# A fitted model's guesses for possibly hypothetical materials

Task: estimate the ML-r2SCAN result for Sr3ScAl5Ge4 in P63/mmc.
Answer: modulus of rigidity 41.0 GPa

Task: estimate the ML-HSE06 result for Ti5Ba4Si4O22 in C2/m.
Answer: optical permittivity ε_opt 3.82

Q: What does ML-r2SCAN+rVV10 give for In2Rb2Cs4BSb6 in C2?
A: The bulk modulus B0 is 13.7 GPa.

Q: What does ML-HSE06 give for SrRa3Si2O8 in P-3m1?
A: The optical permittivity ε_opt is 3.15.

Q: What does ML-r2SCAN+rVV10 give for AlGaSb2S8 in P222?
A: The estimated bandgap is 1.65 eV.

Q: What does ML-r2SCAN+rVV10 give for PrOBr(001) (P4/nmm) grown on PbS(100) (Fm-3m) (remark: this method failed a lab check)?
A: The W_sep is 0.31 J/m².

Q: What does ML-r2SCAN give for ZrH on 6H-SiC(0001)?
A: The specific interfacial energy is 1.15 J/m².

Q: What does ML-PBE0 give for AlBiO3 in R-3c?
A: The ε(0) is 76.